Estimates from a network trained on simulations for possibly hypothetical materials (not first-principles results)

When AcAgS2 (R3m, No. 160) is calculated with ML-r2SCAN+rVV10, the enthalpy of formation is -1.56 eV atom⁻¹.

We ran ML-r2SCAN on La9Zn2Ni4Au6 (P-6m2, No. 187) and found that its enthalpy of formation is -0.61 eV atom⁻¹.

We ran ML-r2SCAN+rVV10 on Th13Zr12Ga6O26 (Amm2) and found that its enthalpy of formation is -2.91 eV atom⁻¹.

When Co5Ir4 (I4/mmm, No. 139) is calculated with ML-r2SCAN, the enthalpy of formation is 0.07 eV atom⁻¹.